Q: What does ML-r2SCAN+rVV10 give for Se15H10AgFS (P-1)?
A: The CBM effective mass is 1.38 m_e.